# Values estimated by a neural network for possibly hypothetical materials (not first-principles results)

Compound, Space group, Method, Im(ε) at 633 nm
Ac3Cu8Se5S5, Cmcm, ML-r²SCAN, 1.8
La₂Y₄Sb₃Ba₂, I4/mmm, ML-r2SCAN+rVV10, 9.6
SrTi6AlGePt10, Pmm2, ML-r²SCAN, 23.2
ScZr₂P₃, Pnma, ML-r²SCAN, 7.5
La₂Si₂RhAu₃, Pc, ML-r²SCAN, 15.8
SrPd₂In₃, Cmcm, ML-r²SCAN, 17.4
Sr3AlAg4, P4/mmm, ML-r²SCAN, 11.1
Sr2Y, Pnma, ML-r²SCAN, 11.2